Estimated by a model fitted to DFT

| formula | space group | system | functional | result |
|---|---|---|---|---|
| α-quartz SiO2 | - | single As atom replacing Si with Cd substituting for Si as its nearest neighbour | ML-estimated HSE06 | binding energy (positive if they attract) (As_Si(-1) + Cd_Si(-2) → As_Si–Cd_Si(-3)) -1.27 eV |
| rutile SnO2 | P42/mnm | In_Sn-Na_Sn complex | estimated HSE06 | E_B (neutral) 1.17 eV |